Crystal  Space group  Method  Real part of the dielectric function at 633 nm
Cu4RhCa  P6/mmm, #191  ML-r2SCAN meta-GGA  -6
InAuRuLa2  P21/m, #11  ML-r2SCAN meta-GGA  0
Zn3RuZr4  P4/mmm, #123  ML-r2SCAN meta-GGA  2
Pt2CuIn6Hf4Ba  P4/mmm, #123  ML-r2SCAN meta-GGA  0
LaMoN  P4/nmm  ML-r2SCAN meta-GGA  2
Ca2Pd2Fe15  R-3m  ML-r2SCAN meta-GGA  -3
AgCuLa6  I4/mmm, #139  ML-r2SCAN meta-GGA  -11
Hf4CNIn2  P-3m1, #164  ML-r2SCAN meta-GGA  4